compound, space group, functional, ionisation energy [eV]
monoclinic PuNpNa2S4(110) slab, "P2/m, no. 10", ML-r²SCAN+rVV10, 3.78